Surrogate-model predictions

Cl migration by the vacancy mechanism in HfSiO4 (I41/amd) (zircon-type, on O's site, paired with a vacancy of O, charge -1) was studied in surrogate HSE, where its migration barrier equals 4.61 eV. Within estimated r²SCAN, Sᵢ migration in θ-Al₂O₃ (C2/m, monoclinic) (2+ charge state) is found to have a migration barrier of 0.75 eV. Iᵢ migration in monoclinic ZrO₂ (P2₁/c, monoclinic) (3+ charge state) was studied in ML-r²SCAN, where its migration barrier equals 2.23 eV. Within ML-r²SCAN, diffusion of Ge-site W via Ge vacancies in Ge (neutral charge state) is found to have a migration barrier of 1.85 eV. Within ML-HSE, diffusion of C-site S via C vacancies in 3C-SiC (F4̄3m, cubic) (2- charge state) is found to have a migration barrier of 4.37 eV. Within ML-predicted HSE, W migration by the interstitial mechanism in GeO2 (P3121) (α-quartz, charge +6) is found to have a migration barrier of 1.71 eV. Moᵢ migration in garnet Y₃Al₅O₁₂ (Ia3̄d, cubic) (6+ charge state) was studied in estimated HSE, where its migration barrier equals 1.88 eV. Within estimated r²SCAN, diffusion of Hf-site Fe via Hf vacancies in polar orthorhombic HfO₂ (Pca2₁, orthorhombic) (5- charge state) is found to have a migration barrier of 2.4 eV. Within surrogate r²SCAN, diffusion of Al-site La via Al vacancies in Al is found to have a migration barrier of 1.54 eV. Within ML-estimated HSE, Crᵢ migration in bulk 2H-WSe₂ (P6₃/mmc, hexagonal) (1+ charge state) is found to have a migration barrier of 0.89 eV. C migration by the vacancy mechanism in GaAs (F-43m) (zinc-blende, on As's site, paired with a vacancy of As, charge -2) was studied in ML-predicted HSE, where its migration barrier equals 2.59 eV. Feᵢ migration in anatase TiO₂ (I4₁/amd, tetragonal) (2+ charge state) was studied in ML-estimated r²SCAN, where its migration barrier equals 0.83 eV.